LiLaH2O (space group Pnma), Li migration by the vacancy mechanism, charge: 2, path: the easiest by ML-HSE06 on a learned potential's paths → barrier height for migration 0.81 eV